Estimates from a network trained on simulations:

formula; space group; functional; lowest plasma frequency [eV]
CaLaMg₈MnPt₅C₂; P6/mmm, hexagonal; ML-r²SCAN; 1.94
Mg₂CrMoRh₁₂; P3̄m1, trigonal; ML-r²SCAN; 3.08
Ag₂MnAs; Pmma, orthorhombic; ML-r²SCAN; 2.69
Zn3Sb2; P42/nmc; ML-r²SCAN+rVV10; 0.68
AcPbGe; Cmcm, orthorhombic; ML-r²SCAN; 2.55
NbMnGa₂; P4/mmm, tetragonal; ML-r²SCAN; 3.66
Y3Ti3V2; P-62m; ML-r²SCAN; 1.41
BaRhIrZr₂; I4̄m2, tetragonal; ML-r²SCAN; 2.52
La₁₀Ge₃As₃; P6̄2m, hexagonal; ML-r²SCAN; 1.65
Sc₃In₂Al; P4/mmm, tetragonal; ML-r²SCAN; 2.76
Sc2Ni4GaSi; Amm2; ML-r²SCAN; 2.55
Ti2Ni9Al; P4/mmm; ML-r²SCAN; 2.17
Al₂CrGaAu₂; P6₃/mmc, hexagonal; ML-r²SCAN; 3.12
InGa₄Mg₇; P3̄m1, trigonal; ML-r²SCAN; 6.55
ordered Al₁.₅Ga₁.₅Pd; Immm, orthorhombic; ML-r²SCAN; 5.36
La3NiPt2Zn3; P-62m; ML-r²SCAN; 3.20